| crystal | method | remark | electron barrier height [eV] |
|---|---|---|---|
| amorphous Sn0.8B0.2O1.9 on GaN | ML-r²SCAN with hybrid band edges | a learned potential made the glass; this method failed a lab check | -0.8 |
| amorphous Al0.5B0.5O0.33N0.78/GaN heterojunction | ML-r²SCAN with hybrid band edges | a learned potential made the glass; this method failed a lab check | 2.5 |
| amorphous Sc0.9Ho0.1O1.5/Si heterojunction | ML-r²SCAN with hybrid band edges | a learned potential made the glass; this method failed a lab check; 4f levels left out | 1.6 |
| amorphous Al0.6Ta0.4O1.9 on GaAs | ML-r²SCAN with hybrid band edges | a learned potential made the glass; this method failed a lab check | 1.8 |
| amorphous Ca0.7Tm0.3O1.15 on 4H-SiC | ML-r²SCAN with hybrid band edges | a learned potential made the glass; this method failed a lab check; 4f levels left out | -0.5 |
| amorphous Ge0.9Si0.1O1.71N0.19/GaN heterojunction | ML-r²SCAN with hybrid band edges | a learned potential made the glass; this method failed a lab check | 1.0 |
| amorphous B0.9Zn0.1O1.45/4H-SiC heterojunction | ML-r²SCAN with hybrid band edges | a learned potential made the glass; this method failed a lab check | 2.9 |
| amorphous Lu0.6Sc0.4O1.5/InSb heterojunction | ML-r²SCAN with hybrid band edges | a learned potential made the glass; this method failed a lab check | 3.2 |
| amorphous Ti0.8Be0.2O1.8/single-layer WSe2 heterojunction | ML-r²SCAN with hybrid band edges | a learned potential made the glass; this method failed a lab check | -0.2 |
| amorphous Ga0.9Sc0.1O0.91N0.39/single-layer WS2 heterojunction | ML-r²SCAN with hybrid band edges | a learned potential made the glass; this method failed a lab check | 0.0 |
| amorphous Sm2Hf2O7/single-layer MoS2 heterojunction | ML-r²SCAN with hybrid band edges | a learned potential made the glass; this method failed a lab check; 4f levels left out | 3.2 |
| amorphous Ho2Hf2O7/SiGe heterojunction | ML-r²SCAN with hybrid band edges | a learned potential made the glass; this method failed a lab check; 4f levels left out | 2.1 |